A dilute Sr impurity in hexagonal close-packed tungsten was studied in ML-DFT (r2SCAN), where its dissolution energy from the elemental solute equals 6.69 eV. Within ML-DFT (r2SCAN), Cs4K4Cu7Si2O12 (P-1) (remark: without LO-TO splitting) is found to have an ω_max(Γ) of 989 cm^-1.